Approximate values: calculated results with some random noise added.

In this work, the energy change on segregation from the bulk for As_Ge at the a-Ti0.50(Si,Ge)0.50/Si0.5Ge0.5 contact (plane 4, site 3, 1 Ge + 3 Si neighbours, sample 6) at the approximate HSE06 (VASP, unrelaxed) level is -0.6 eV.
For B for Si in plane 2 (site 1, with 4 Si as neighbours) at a contact of amorphous Ti0.50Si0.50 on Si, sample 14, the energy change on segregation from the bulk expected from approximate HSE06 + SOC is about -0.83 eV.
We consider sample 1 of the contact of amorphous Zr0.50Si0.50 on silicon with Si replaced by B at plane 3, site 3 (4 Si neighbours), for which the approximate r2SCAN (VASP, relaxed) energy change on segregation from the bulk is -0.2 eV.
For the selenium dopant occupying germanium site 1, surrounded by 4 Ti, 2 Ge and 1 Si, in the film of an a-Ti0.50(Si,Ge)0.50-on-Si0.5Ge0.5 contact (sample 22), the approximate HSE06 + SOC energy change on segregation from the bulk is about -2.4 eV.
Approximate HSE06 + SOC puts the energy change on segregation from the bulk for the As-on-Si substitution with 7 Ti and 1 Si neighbours in the film of the a-Ti0.50Si0.50-on-Si contact (site 5, sample 4) at -1.05 eV.
We report the approximate r2SCAN (VASP, unrelaxed, k points: 4, spin orbit: False) energy change on segregation from the bulk for Sb for Si in plane 5 (site 3, with 4 Si as neighbours) at a contact of amorphous Ni0.50Si0.50 on Si, sample 4 as -0.53 eV.
Note on Sb for Si in plane 4 (site 1, with 4 Si as neighbours) at a contact of amorphous Ti0.50Si0.50 on Si, sample 14: energy change on segregation from the bulk with approximate r2SCAN (VASP, relaxed, spin orbit: False) is -0.1 eV.
Applied to B for Si in plane 3 (site 1, with 4 Si as neighbours) at a contact of amorphous Ti0.50Si0.50 on Si, sample 19, approximate r2SCAN (Ansatz, unrelaxed) gives the energy change on segregation from the bulk as -0.70 eV.
For a system consisting of the arsenic impurity occupying silicon site 1 in plane 4, surrounded by 4 Si, at an amorphous Ti0.50Si0.50 contact on silicon (wide sample 5), the approximate HSE06 + SOC energy change on segregation from the bulk is -0.48 eV.
The approximate r2SCAN (VASP, relaxed, k points: 6) number for the energy change on segregation from the bulk of sample 20 of the contact of amorphous Ti0.50Si0.50 on silicon with Si replaced by B at plane 5, site 2 (4 Si neighbours) is -0.35 eV.
With approximate r2SCAN (VASP, relaxed), the energy change on segregation from the bulk for substitutional P on the Ge site coordinated by 6 Ti and 1 Ge (site 8) in an amorphous Ti0.50(Si,Ge)0.50 contact layer on Si0.5Ge0.5 (sample 6) is about -2.00 eV.
For Si-site B at the junction of amorphous Co0.50Si0.50 with Si (sample no. 4, layer 1, site no. 3, local environment: 3 Co, 2 Si), the approximate HSE06 (VASP, unrelaxed, k points: 2) energy change on segregation from the bulk is about -0.94 eV.
